Machine-learning estimates for known or invented materials (not calculations).

Ca8Ge3PSe4 [R-3m] / ML-r²SCAN+rVV10 / interband part of Im ε(ω) at a photon energy of 5 eV: 7.01
Mn2Zn9Ge [P4/mmm] / ML-r²SCAN / Re εr at 633 nm wavelength: -13.5
LuZn2InGa2Se8 [I-4] / ML-HSE06 / electronic polarisability: 54.6 Å³ per formula unit
Y3K2Zn [P4/mmm] / ML-r²SCAN / dip reflectance: 39.9 %